Estimates for ideal, clean interfaces

NiF$_{2}$(110) [P4$_{2}$/mnm] covered by Cu(110) [Fm$\bar{3}$m] | ML-estimated r2SCAN+rVV10 (remark: this method failed a lab check: work of separation) | work of separation 0.99 J/m²
CuGaSe$_{2}$(101) [I$\bar{4}$2d] covered by ZrO$_{2}$(101) [P4$_{2}$/nmc] | ML-estimated r2SCAN+rVV10 | work of separation 0.62 J/m²
FeNi$_{3}$(110) [Pm$\bar{3}$m] covered by Cu(100) [Fm$\bar{3}$m] | ML-estimated r2SCAN+rVV10 | work of separation 4.04 J/m²
PbTiO$_{3}$(100) [P4mm] covered by Cr(110) [Im$\bar{3}$m] | ML-estimated r2SCAN+rVV10 (remark: this method failed a lab check: work of separation) | work of separation 2.28 J/m²
Ta$_{2}$C(0001) [P$\bar{3}$m1] covered by ZrN(100) [Fm$\bar{3}$m] | ML-estimated r2SCAN+rVV10 | work of separation 2.77 J/m²
P4/mmm PdHg(101) on I4/mcm Fe2B(001) | ML-estimated r2SCAN+rVV10 | work of separation 2.89 J/m²
BaCu$_{2}$O$_{2}$(100) [I4$_{1}$/amd] covered by Pt(111) [Fm$\bar{3}$m] | ML-estimated r2SCAN+rVV10 (remark: this method failed a lab check: work of separation) | work of separation 1.74 J/m²
Ta$_{3}$B$_{2}$(111) [P4/mbm] covered by Pt$_{2}$Si(112) [I4/mmm] | ML-estimated r2SCAN+rVV10 | work of separation 4.14 J/m²
CdSnAs$_{2}$(110) [I$\bar{4}$2d] covered by LiGa(110) [Fd$\bar{3}$m] | ML-estimated r2SCAN+rVV10 (remark: this method failed a lab check: work of separation) | work of separation 1.57 J/m²
P63/mmc Ti2AlN(0001) on Fd-3m ZnGa2O4(111) | ML-estimated r2SCAN+rVV10 (remark: this method failed a lab check: work of separation) | work of separation 3.71 J/m²
LiO(11$\bar{2}$0) [P6$_{3}$/mmc] covered by RbI(110) [Fm$\bar{3}$m] | ML-estimated r2SCAN+rVV10 | work of separation 0.55 J/m²
NaCl(110) [Fm$\bar{3}$m] covered by YB$_{6}$(110) [Pm$\bar{3}$m] | ML-estimated r2SCAN+rVV10 (remark: this method failed a lab check: work of separation) | work of separation 0.99 J/m²
SiO$_{2}$(100) [I$\bar{4}$2d] covered by TmNiSb(110) [F$\bar{4}$3m] | ML-estimated r2SCAN+rVV10 | work of separation 2.21 J/m²
CsICl$_{2}$(01$\bar{1}$2) [R$\bar{3}$m] covered by FeAs$_{2}$(001) [Pnnm] | ML-estimated r2SCAN+rVV10 | work of separation 1.02 J/m²
F-43m BN(110) on I-42m Cu2ZnGeS4(110) | ML-estimated r2SCAN+rVV10 | work of separation 0.68 J/m²
Ca(001)/C-terminated Ti$_{3}$AlC(001) | ML-estimated r2SCAN+rVV10 (remark: this method has passed no lab check, and failed one on pairs that react) | work of separation 1.56 J/m²
WP$_{2}$(111) [Cmc2$_{1}$] covered by V$_{3}$B$_{4}$(001) [Immm] | ML-estimated r2SCAN+rVV10 | work of separation 4.31 J/m²
ZrO$_{2}$(100) [P4$_{2}$/nmc] covered by La$_{2}$O$_{2}$Se(0001) [P$\bar{3}$m1] | ML-estimated r2SCAN+rVV10 | work of separation 2.07 J/m²
I41/amd YSi2(001) on R-3m CaCN2(11-20) | ML-estimated r2SCAN+rVV10 (remark: this method failed a lab check: work of separation) | work of separation 0.63 J/m²
KLaS$_{2}$(10$\bar{1}$1) [R$\bar{3}$m] covered by Ru$_{5}$Si$_{3}$(010) [Pbam] | ML-estimated r2SCAN+rVV10 (remark: this method failed a lab check: work of separation) | work of separation 1.18 J/m²
Pbcn Mo2C(101) on P63/mmc Hf2S(10-10) | ML-estimated r2SCAN+rVV10 | work of separation 3.59 J/m²
InGaO$_{3}$(10$\bar{1}$2) [P6$_{3}$/mmc] covered by ZnO(10$\bar{1}$0) [P6$_{3}$mc] | ML-estimated r2SCAN+rVV10 | work of separation 1.23 J/m²
Ba$_{3}$As$_{2}$O$_{8}$(01$\bar{1}$2) [R$\bar{3}$m] covered by PrH$_{2}$(110) [Fm$\bar{3}$m] | ML-estimated r2SCAN+rVV10 (remark: this method failed a lab check: work of separation) | work of separation 1.18 J/m²
BaSnO$_{3}$(100) [Pm$\bar{3}$m] covered by YCuO$_{2}$(11$\bar{2}$2) [P6$_{3}$/mmc] | ML-estimated r2SCAN+rVV10 | work of separation 2.08 J/m²